Estimated by a model fitted to DFT

surrogate HSE06 hybrid DFT run on α-Al2O3, pair made of Cl replacing O and a Cu interstitial defect finished: binding energy (positive if they attract) (between neutral defects) = 2.62 eV